# Surrogate-model predictions for real and hypothetical materials

[ML-r2SCAN] Be3Cu14Pd2 in I4/mmm: −Re(ε)/Im(ε) at a wavelength of 633 nm = 1.03
[ML-r2SCAN] BaAu6Si in R-3m: −Re(ε)/Im(ε) at a wavelength of 633 nm = 0.16